Learned estimates of DFT results for materials that may not exist (not first-principles results):

non-crystalline B0.37Si0.32Y0.31OxNy (N/(N+O) = 0.25)
functional: ML-r2SCAN with HSE06's shift
remark: a learned potential made the glass; this method failed a lab check
estimated Tauc gap: 5.00 eV

hexagonal ruthenium(10-10) on a trigonal platinum ditelluride (0001) substrate
functional: ML-r2SCAN+rVV10
remark: this method failed a lab check
work of separation: 2.28 J/m²

CdZnTe2(110) covered by nickel diarsenide
functional: ML-r2SCAN
interface energy: 0.99 J/m²

monolayer molybdenum diselenide supported on yttrium(10-10)
functional: ML-r2SCAN+rVV10
unrelaxed work of separation: 2.23 J/m²

Rb2NaRuBr6 in P21/c
functional: ML-r2SCAN+rVV10
formation energy: -1.33 eV/atom

diamond(111) covered by PdCu3
functional: ML-r2SCAN with HSE06 band edges
remark: this method failed a lab check
electron barrier: 4.23 eV

cubic platinum(111) on an orthorhombic Ca2Ga2O5(010) substrate
functional: ML-r2SCAN+rVV10
remark: this method failed a lab check
work of separation: 1.56 J/m²

SnZn2GeP4 in I-4, no. 82
functional: ML-r2SCANh
static dielectric constant: 11.8